Machine-learning estimates, not calculations

estimated r2SCAN+rVV10 run on Pd(001) coating on Li2CO3(001) (remark: this method failed a lab check: a work of adhesion's change between two substrates) finished: W_sep = 0.6 J/m²